Rb2PbCl6(100) [Fm-3m]/Cu3NbSe4(110) [P-43m] heterostructure; ML-r2SCAN+rVV10 with HSE06 band edges; conduction offset (film less substrate) -1.70 eV
Hg2Pd2RhZn in P3m1, No. 156; ML-DFT (r2SCAN); Poisson ratio 0.393
LaO2TeY in I4mm, No. 107; ML-r2SCAN shifted to the HSE06 gap; refractive index at 589 nm 2.68
Ba6Sr4Mn3Ga30Co2 in R32; ML-DFT (r2SCAN); colour CIELAB (L*) 80.4
P63/mmc Zr(0001) on P42/nmc ZrO2(101), fit 3; ML-r2SCAN+rVV10 with HSE06 band edges (remark: this method failed a lab check); hole barrier 4.71 eV
CN7Rb in P212121, No. 19; ML-DFT (r2SCAN); highest longitudinal phonon frequency at gamma 2164 cm-1
Mo6Ta2W in C2/m, No. 12; ML-DFT (r2SCAN); elastic constant (C44) 118.8 GPa
ordered Sc9Te4.5S1.5CN2 in C2/m, No. 12; ML-DFT (r2SCAN); Poisson ratio 0.223
CsO3RbSi in C2/m, No. 12; ML-r2SCANh; estimated band gap with spin-orbit coupling 5.33 eV
Rb2LiCeH6 in Fm-3m; ML-r2SCAN+U; magnetisation 0.083 T
InHfSbO5 in Pnma; ML-r2SCAN+rVV10; cohesive energy 5.68 eV/atom
CuAu2Al2 in P-1; ML-DFT (r2SCAN); reflectance (633 nm) 63.5 %